Estimates for ideal, clean interfaces

Within estimated r2SCAN+rVV10, tetragonal TiGa3(112) deposited on rhombohedral NaInSe2(10-14) (remark: this method failed a lab check: work of separation) is found to have an ideal work of separation (W_sep) of 0.8 J m⁻².
Within estimated r2SCAN+rVV10, cubic TbHg(100) deposited on chalcopyrite CuAlTe2(001) (remark: this method failed a lab check: work of separation) is found to have an ideal work of separation (W_sep) of 2.1 J m⁻².